| Crystal | Space group | Method | Largest longitudinal e [C/m²] |
|---|---|---|---|
| Cu2F6OV | Cc, #9 | ML-r²SCAN+U and HSE06 | 0.74 |